Estimates, from a fitted model

Table. ML-estimated highest phonon frequency [THz].
K2MnBr2OF5 | 23
Sm2MnCuO6 | 19
EuYO3 | 18
Cs5PrPtCl10 | 9.1
CuH2 | 53
Na2PtBr6 | 7.4
LiLu3F10 | 17
CsMg3Cl7 | 12
CaSbO3 | 21
IF3 | 18
SrLa10Al4Se4S18 | 13
Co0.5Mn0.5S1.97 | 14
K14ZnSi16 | 16
Rb2Ni2S3 | 13
Cu0.61Mn0.45Fe1.649Cr0.291O4 | 20
Cs5TiFe2Cl15 | 11
Ni0.05Cu1.95O | 19
Mg2Mn3Mo3O14 | 27
Sr2BaSb2 | 4.1
Lu0.15Sm0.85VO4 | 26
Ni0.6Co0.4Fe2O4 | 20
Ge0.93Mn0.07O2 | 28
C3NF9 | 50
RbKSn2Cl6 | 7.4
CsSN2 | 49
cubic Cd2Ge (Fm-3m) | 4.1
Ta6AgCO16 | 35
CaTa2Ge2 | 8.3
W17S47 | 15
Ga6Sb | 6.8
Cd0.97Pb0.03Cl2 | 6.8
Y6Cu2Si5O21 | 30